Machine-learning estimates for known or invented materials (not simulated directly)

crystal; functional; density [g/cm³]
amorphous S20Se80; an ML model of a learned potential; 3.67
glassy SiLaOxNy (Si:La = 74:26, O:N = 79:21); an ML model of a learned potential; 3.65
amorphous Al44Si31Mg20Sc5 oxide; an ML model of a learned potential; 2.71
glassy SiTaYOxNy (Si:Ta:Y = 61:25:14, O:N = 77:23); an ML model of a learned potential; 4.32
glassy SiAlOxNy (Si:Al = 51:49, O:N = 85:15); an ML model of a learned potential; 2.65
glassy SiLaSrYOxNy (Si:La:Sr:Y = 58:32:7:3, O:N = 85:15); an ML model of a learned potential; 4.16
amorphous S87Mg13 oxynitride with 27% N; an ML model of a learned potential; 3.08
amorphous Si89Y4La4Al3 oxide; an ML model of a learned potential; 2.44